Estimates, from a fitted model

For each compound: ML-estimated thermal conductivity k [W/(m K)]; ML-estimated coefficient of linear thermal expansion [10⁻⁶/K]; ML-estimated melting point [K]
GeNiTe₃, 2.2 13.6 920
Cd₀.₇Mn₀.₃Te [#216], 1.9 5.7 1177
Mg₁₃Sr₆Te₈Se₁₁, 1.7 14.9 1561
AgInCdZn₂Se₅, 1.0 6.9 1266
GaRbTe₂, 1.2 28.3 1012
Fe₃H₉N, 5.2 18.8 753
Ag₃LiS₂, 0.51 22.2 1076
Se₀.₂Ti₃.₈CoBi₂, 2.0 12.2 1486